Estimated by a model fitted to DFT

| formula | functional | remark | result |
|---|---|---|---|
| P6/mmm LaGa₂(101̄2) on top of P4/nmm NaMgAs(101) | ML-r2SCAN+rVV10 | this method failed a lab check: work of separation | work of interfacial separation 1.4 J m-2 |
| Pnma Co₂Si(101) on top of Pm3̄m LuPd(100) | ML-r2SCAN+rVV10 | - | work of interfacial separation 4.2 J m-2 |
| Tl(0001) on SrSnO3(001) (orthorhombic perovskite structure) | ML-r2SCAN+rVV10 | this method failed a lab check: a work of adhesion's change between two substrates | work of separation (WoS) 0.9 J m-2 |
| Cmcm Ta3N5(001) on P-3m1 ZrSe2(0001) | ML-r2SCAN+rVV10 | - | work of interfacial separation 0.6 J m-2 |
| P4/mbm YB₄(110) on top of Fm3̄m Pt(110) | ML-r2SCAN+rVV10 | - | work of interfacial separation 5.1 J m-2 |